However they are worded, all statements below give machine-learned estimates of the named method's results, not calculations or measurements. Some random noise has been added.

Based on estimated HSE06, the pair binding energy (neutral charge states, negative if unbound) for the nearest-neighbour configuration of the As_Si substitutional defect and Cd at a site normally held by Si in silicon is estimated at 1.9 eV.
For Nb at an interstitial site trapped by the dopant-decorated vacancy Sn4V in Ge, the incremental binding energy (separate cluster and interstitial minus the combined complex, all neutral) expected from estimated HSE06 is 1.9 eV.
For the interstitial trapping energy for an extra B atom between lattice sites held at a dopant-vacancy complex of composition As3V in silicon (remark: all defects neutral), the estimated HSE06 value is about 4.8 eV.
Estimated HSE06 | Ni occupying one Ge site in the first coordination shell of P at a site normally held by Ge in SiGe | neutral-pair binding energy (positive when the pair is more stable than its separate neutral parts) | 1.5 eV
The predicted neutral-pair binding energy for a single Mn atom replacing Si next to a single O atom replacing Si in Si (Fd-3m), using estimated HSE06, is 1.7 eV.
At the estimated HSE06 level, the defect binding energy (pair and separate parts all uncharged, positive means bound) for one Ta atom in an interstitial position paired with a substitutional Sn atom at nearest-neighbour distance in Si is 0.3 eV.
For the defect binding energy (pair and separate parts all uncharged, positive means bound) for the Mn_Si substitutional defect and an interstitial Cu atom on neighbouring sites in SiGe (F-43m), the estimated HSE06 value is 2.0 eV.
We consider the complex formed when a single Ru interstitial joins a single Se3V defect in silicon (remark: all defects neutral), for which the estimated HSE06 interstitial trapping energy is 1.1 eV.
Method: estimated HSE06; property: binding energy (neutral pair relative to its separate neutral parts, positive if bound); structure: interstitial Ru next to the As_Si substitutional defect in SiGe (F-43m); value: 0.3 eV.
With estimated HSE06, the trap binding energy (last interstitial only, all species neutral, positive if trapped) for the defect in silicon made by adding an interstitial O atom to a vacancy decorated with two Bi on adjacent substitutional sites is 2.0 eV.
With estimated HSE06, the binding energy (neutral pair relative to its separate neutral parts, positive if bound) for the defect formed when a vacancy left by a missing Ge atom captures the Nb_i defect in Ge (Fd-3m) is 2.8 eV.
